{"formula": "CoAlF6", "sg": "R-3m", "xc": "ML-r²SCAN+U", "splitting between the lowest CB and the next like-spin CB [eV]": 0.0}
{"formula": "C14H14FeN10", "sg": "P21/c", "xc": "ML-r²SCAN+rVV10", "splitting between the lowest CB and the next like-spin CB [eV]": 0.0}
{"formula": "CsNaCo2O8", "sg": "C2/m", "xc": "ML-r²SCAN", "splitting between the lowest CB and the next like-spin CB [eV]": 0.0}
{"formula": "GeFeV4S12", "sg": "#4", "xc": "ML-r²SCAN+U", "splitting between the lowest CB and the next like-spin CB [eV]": 0.0}
{"formula": "Ba2MnBiRuCl7", "sg": "P212121", "xc": "ML-r²SCAN+rVV10", "splitting between the lowest CB and the next like-spin CB [eV]": 0.0}
{"formula": "SrMo3Sb2(AsO4)6", "sg": "P1", "xc": "ML-r²SCAN+U", "splitting between the lowest CB and the next like-spin CB [eV]": 0.0}
{"formula": "Ba4Mn3TiO12", "sg": "#166", "xc": "ML-r²SCAN+U", "splitting between the lowest CB and the next like-spin CB [eV]": 0.0}
{"formula": "LaGaVO5", "sg": "C2/c", "xc": "ML-r²SCAN+U", "splitting between the lowest CB and the next like-spin CB [eV]": 0.0}
{"formula": "KMnScTe3", "sg": "#63", "xc": "ML-r²SCAN+rVV10", "splitting between the lowest CB and the next like-spin CB [eV]": 0.0}
{"formula": "KBaCrH6", "sg": "#216", "xc": "ML-r²SCAN", "splitting between the lowest CB and the next like-spin CB [eV]": 0.4}
{"formula": "ScCrO3", "sg": "R-3", "xc": "ML-r²SCAN+U", "splitting between the lowest CB and the next like-spin CB [eV]": 0.0}
{"formula": "Rb2EuMoPO8", "sg": "#73", "xc": "ML-r²SCAN", "splitting between the lowest CB and the next like-spin CB [eV]": 0.0}
{"formula": "Ba8La3Ru3O21", "sg": "P1", "xc": "ML-r²SCAN", "splitting between the lowest CB and the next like-spin CB [eV]": 0.0}
{"formula": "Zn2MnMoO6", "sg": "#1", "xc": "ML-r²SCAN+U", "splitting between the lowest CB and the next like-spin CB [eV]": 0.5}
{"formula": "Na15Pu3Cr4Cu2O32", "sg": "#160", "xc": "ML-r²SCAN", "splitting between the lowest CB and the next like-spin CB [eV]": 0.0}
{"formula": "Ni2(HF)2(HF2)F2", "sg": "#15", "xc": "ML-r²SCAN", "splitting between the lowest CB and the next like-spin CB [eV]": 0.0}
{"formula": "LiBeMoF8", "sg": "#82", "xc": "ML-r²SCAN+U", "splitting between the lowest CB and the next like-spin CB [eV]": 0.2}
{"formula": "Sr2CuSeO6", "sg": "#87", "xc": "ML-r²SCAN", "splitting between the lowest CB and the next like-spin CB [eV]": 1.8}
{"formula": "SrFeGe2F8", "sg": "P-1", "xc": "ML-r²SCAN+U", "splitting between the lowest CB and the next like-spin CB [eV]": 0.3}
{"formula": "KTlRuO4", "sg": "P-1", "xc": "ML-r²SCAN+rVV10", "splitting between the lowest CB and the next like-spin CB [eV]": 0.0}
{"formula": "LaCeO2Se", "sg": "#156", "xc": "ML-r²SCAN", "splitting between the lowest CB and the next like-spin CB [eV]": 0.1}
{"formula": "Np4Mn5ZrO15", "sg": "#1", "xc": "ML-r²SCAN+U", "splitting between the lowest CB and the next like-spin CB [eV]": 0.1}
{"formula": "MnCr3As6Te2O24", "sg": "P1", "xc": "ML-r²SCAN+U", "splitting between the lowest CB and the next like-spin CB [eV]": 0.2}
{"formula": "SrCuF5", "sg": "#15", "xc": "ML-r²SCAN", "splitting between the lowest CB and the next like-spin CB [eV]": 0.1}
{"formula": "CaCrP2O7", "sg": "#2", "xc": "ML-r²SCAN+U", "splitting between the lowest CB and the next like-spin CB [eV]": 0.1}
{"formula": "Ba3IrO5", "sg": "#15", "xc": "ML-r²SCAN", "splitting between the lowest CB and the next like-spin CB [eV]": 0.0}
{"formula": "MgAcMo2O8", "sg": "I-4", "xc": "ML-r²SCAN+U", "splitting between the lowest CB and the next like-spin CB [eV]": 0.1}
{"formula": "Cr7AgH8Br4Cl12", "sg": "#2", "xc": "ML-r²SCAN+rVV10", "splitting between the lowest CB and the next like-spin CB [eV]": 0.0}
{"formula": "FrFe2Cl7", "sg": "#11", "xc": "ML-r²SCAN+U+rVV10", "splitting between the lowest CB and the next like-spin CB [eV]": 0.0}
{"formula": "Y3Fe14Ag6O28", "sg": "#15", "xc": "ML-r²SCAN+U", "splitting between the lowest CB and the next like-spin CB [eV]": 0.0}
{"formula": "Ba2Ac9La2Cr3Se5O18", "sg": "P21/c", "xc": "ML-r²SCAN", "splitting between the lowest CB and the next like-spin CB [eV]": 0.0}
{"formula": "Pb2TiMoO6", "sg": "#139", "xc": "ML-r²SCAN+U", "splitting between the lowest CB and the next like-spin CB [eV]": 0.4}